Surrogate-model predictions (not first-principles results):

* YRhIr (space group P4/nmm): ML-r²SCAN K0 170 GPa
* Sr19Ce3ScIrO30 (space group P312), at 300 K: ML-r²SCAN isotopically pure lattice thermal conductivity 2.29 W/mK
* ZrRh3Ge2 (space group P63/mmc): ML-r²SCAN modulus of rigidity (G) 78 GPa
* Ru(0001) on top of Bi2O3(010): ML-r2SCAN+rVV10 with HSE06 band edges electron barrier height 1.17 eV
* Hg2HfS4 (space group I-4): ML-B3LYP low-frequency dielectric constant 15.1
* InSb/Al0.5625Ga0.4375As0.4375P0.5625 on GaAs(001): ML-HSE06 + SOC (remark: this method failed a lab check) valence band lineup (InSb measured from Al0.5625Ga0.4375As0.4375P0.5625) 1.85 eV
* Mg7Ga3 (space group Immm): ML-GGA-PBEsol modulus of rigidity (G) 20.9 GPa
* (001)-oriented IrPdGe surface (space group P4/nmm): ML-r²SCAN work function 4.60 eV
* BaFeSn2F8 (space group P-1): ML-r2SCAN and r2SCAN+rVV10 low-frequency dielectric constant 15.8
* Na2Sn(SO4)2 (space group R-3m), magnesium incorporated on the sodium sublattice (Mg_Na): ML-HSE06 (remark: further charges may be stable) charge-state transition level (-1/0) referenced to the VBM 4.38 eV
* ThIrSi3 (space group I4mm): ML-r²SCAN modulus of rigidity (G) 74 GPa
* In0.5Ga0.5As0.9375Sb0.0625/Zn0.1875Mg0.8125Se on AlAs0.3125P0.6875(110): ML-HSE06 + SOC (remark: this method failed a lab check) valence band lineup (In0.5Ga0.5As0.9375Sb0.0625 measured from Zn0.1875Mg0.8125Se) 1.92 eV
* Sr2Cu3In4 (space group P-62m): ML-r²SCAN K0 55 GPa
* MgPdO3 (space group Pnma): ML-r²SCAN modulus of rigidity (G) 89 GPa
* glassy Hf0.74Mg0.18La0.08Ox: ML-r2SCAN+rVV10 (remark: a learned potential made the glass) formation energy relative to the pure elements -3.64 eV/atom
* glassy Ge–Sb–Te–Se (27 at.% Ge, 11 at.% Sb, 20 at.% Te and 42 at.% Se): ML-r2SCAN+rVV10 (remark: a learned potential made the glass) dens. 4.89 g/cm³
* glassy In0.61Hf0.23Sn0.09Zn0.07Ox: ML-r²SCAN (remark: a learned potential made the glass) low-frequency dielectric constant 16.9
* (011)-oriented Mg24PN15 surface (space group C2): ML-r²SCAN surface energy 1.38 J m-2
* cubic KMgF3(100)/orthorhombic SrCO3(101) interface: ML-r2SCAN+rVV10 with HSE06 band edges valence band lineup (KMgF3 measured from SrCO3) -2.34 eV
* PaTa2B3O12 (space group P-1): ML-r²SCAN estimated band gap 3.23 eV
* TaIr3Al2 (space group P-3m1), neutral vacant aluminum site (Va_Al), Al-rich: ML-r²SCAN E_form 1.33 eV
* orthorhombic scandium molybdate, hydrogen interstitial defect (H_i): ML-DD-RSH-CAM (remark: further charges may be stable) charge-state transition level (-1/0) referenced to the VBM 6.60 eV
* LiSiBO4 (space group I-4), vacant silicon site (Va_Si), in the growth that favours it most: ML-r2SCAN with HSE06 band edges (remark: further charges may be stable) formation energy (EF = Eg/2) 5.09 eV
* CuNi30ZnO32 (space group P4/mmm): ML-r²SCAN effective hole mass 4.3 m_e